Surrogate-model predictions

Task: estimate the ML-predicted r2SCAN+rVV10 result for a hexagonal WC (10-11)/cubic Na2O (110) stack (remark: this method failed a lab check: work of separation).
Answer: work of separation 1.85 J/m²

Task: estimate the ML-predicted r2SCAN+rVV10 result for an orthorhombic Pd2B (101)/cubic CuBr (110) stack (remark: this method failed a lab check: work of separation).
Answer: work of separation 0.99 J/m²

Task: estimate the ML-predicted r2SCAN+rVV10 result for Pnnm PtO2(010) on I41/amd YPO4(100).
Answer: work of separation 0.41 J/m²

Q: What does ML-predicted r2SCAN+rVV10 give for a hexagonal BaAg5 (0001)/tetragonal YB4 (110) stack?
A: The work of separation is 2.47 J/m².

Q: What does ML-predicted r2SCAN+rVV10 give for a cubic LuS (100)/cubic NbO (100) stack?
A: The work of separation is 1.79 J/m².

Q: What does ML-predicted r2SCAN+rVV10 give for a tetragonal YB4 (110)/cubic Si (111) stack (remark: this method failed a lab check: work of separation)?
A: The work of separation is 3.56 J/m².

Task: estimate the ML-predicted r2SCAN+rVV10 result for a hexagonal ZrTe (10-10)/TaN (10-10) (P-62m) stack.
Answer: work of separation 1.65 J/m²

Q: What does ML-predicted r2SCAN+rVV10 give for a cubic Nb (111)/tetragonal MgGeP2 (110) stack (remark: this method failed a lab check: work of separation)?
A: The work of separation is 3.64 J/m².

Q: What does ML-predicted r2SCAN+rVV10 give for a rhombohedral Ba3Nb2O8 (01-12)/cubic BaO (100) stack?
A: The work of separation is 0.61 J/m².

Task: estimate the ML-predicted r2SCAN+rVV10 result for a tetragonal WSi2 (001)/orthorhombic AuSn4 (110) stack.
Answer: work of separation 1.62 J/m²

Task: estimate the ML-predicted r2SCAN+rVV10 result for a cubic NbRh3 (110)/cubic Pt (111) stack.
Answer: work of separation 4.64 J/m²

Task: estimate the ML-predicted r2SCAN+rVV10 result for a tetragonal Y2BiO2 (103)/tetragonal Ta2B (101) stack.
Answer: work of separation 2.39 J/m²

Task: estimate the ML-predicted r2SCAN+rVV10 result for Ru(0001) on Al-ended Nb2AlC(0001) (211 MAX structure) (remark: this method has passed no lab check, and failed one on pairs that react).
Answer: work of separation 4.79 J/m²

Task: estimate the ML-predicted r2SCAN+rVV10 result for a cubic NbC (100)/cubic Lu2Ti2O7 (100) stack (remark: this method failed a lab check: work of separation).
Answer: work of separation 1.05 J/m²

Q: What does ML-predicted r2SCAN+rVV10 give for C2/m Hf2Te(001) on P-3m1 La2O3(01-11) (remark: this method failed a lab check: work of separation)?
A: The work of separation is 1.29 J/m².

Q: What does ML-predicted r2SCAN+rVV10 give for Pnma GeS(100) on Fmmm Rb2P3(001)?
A: The work of separation is 0.33 J/m².

Q: What does ML-predicted r2SCAN+rVV10 give for a TaN (11-20) (P-6m2)/tetragonal ZnF2 (100) stack (remark: this method failed a lab check: work of separation)?
A: The work of separation is 2.03 J/m².

Q: What does ML-predicted r2SCAN+rVV10 give for Pm-3m SrMg(111) on P-62m TaN(10-10)?
A: The work of separation is 3.29 J/m².

Q: What does ML-predicted r2SCAN+rVV10 give for Fd-3m SrPd2(111) on P41212 SiO2(101) (remark: this method failed a lab check: work of separation)?
A: The work of separation is 2.55 J/m².

Task: estimate the ML-predicted r2SCAN+rVV10 result for a hexagonal Os (10-10)/orthorhombic OsP2 (010) stack (remark: this method failed a lab check: work of separation).
Answer: work of separation 3.83 J/m²

Q: What does ML-predicted r2SCAN+rVV10 give for P21/m HfTe3(001) on Pm-3m ZrRu(100)?
A: The work of separation is 2.77 J/m².

Q: What does ML-predicted r2SCAN+rVV10 give for a rhombohedral NaBiO3 (0001)/orthorhombic RbO (011) stack?
A: The work of separation is 0.81 J/m².

Q: What does ML-predicted r2SCAN+rVV10 give for a cubic NiMnSb (100)/rhombohedral PdCoO2 (01-12) stack?
A: The work of separation is 2.64 J/m².

Task: estimate the ML-predicted r2SCAN+rVV10 result for a cubic Rh (100)/cubic ErSb (100) stack.
Answer: work of separation 3.2 J/m²